Estimated by a model fitted to DFT

{"formula": "P42/mnm SnO2(110) on Cmcm SnSe(010)", "xc": "ML-estimated r²SCAN+rVV10", "ideal work of separation [J/m2]": 0.8}
{"formula": "Sn(110) (I4_1/amd)/Sb2AsS2(20-1) (C2/m)", "xc": "ML-estimated r²SCAN+rVV10", "remark": "this method failed a lab check: work of separation", "ideal work of separation [J/m2]": 0.5}